triclinic C26H18Mn4N20O10 [P-1, triclinic]
functional: ML-r2SCAN+rVV10
estimated band gap: 1.16 eV

orthorhombic VRh2Pt3 [Fddd, orthorhombic], (31-1) face
functional: ML-r²SCAN
work function: 5.14 eV

cubic GeTe (111) with a tetragonal InGaSb2 (100) [zincblende (110)] overlayer
functional: ML-r2SCAN+rVV10
remark: this method failed a lab check
work of separation: 0.58 J/m²

β-Al1.25In0.5Ga0.25O3/β-AlIn0.25Ga0.75O3 heterojunction, coherently strained to (001)-oriented β-Ga2O3
functional: an ML model of a dielectric-dependent hybrid with spin–orbit coupling
remark: this method failed a lab check
electron barrier from the first layer into the second: 0.10 eV

Sn(100) on B-ended TaB2(0001) (aluminium diboride structure)
functional: ML-r2SCAN+rVV10
remark: this method failed a lab check
work of separation: 1.45 J/m²

ZnO/AlGaN (87.5% Al) heterojunction, coherently strained to (0001)-oriented GaN
functional: ML-HSE06 with spin–orbit coupling
remark: this method failed a lab check
hole barrier from the first layer into the second: 0.58 eV

Nb solute in Pt at 550 K
functional: ML-r²SCAN
free energy of segregation to grain boundaries: -0.07 eV

GaAsP (43.75% P)/In0.125Al0.75Ga0.125P heterojunction, coherently strained to (001)-oriented GaAs
functional: ML-HSE06 with spin–orbit coupling
remark: this method failed a lab check
hole barrier from the first layer into the second: 0.66 eV

orthorhombic BaCu3O4 [Cmmm, orthorhombic]
functional: ML-HSE06
electronic permittivity: 4.44

a-Ta0.75Hf0.19Nb0.06Ox
functional: ML-r2SCAN+rVV10
remark: a learned potential made the glass
formation energy: -3.14 eV/atom

triclinic AlNi9N9 [P-1, triclinic], (001) face
functional: ML-r²SCAN
work function: 4.82 eV

huntite-type erbium aluminium borate
functional: ML-r²SCAN
remark: without LO-TO splitting
highest zone-center phonon frequency: 1355 cm-1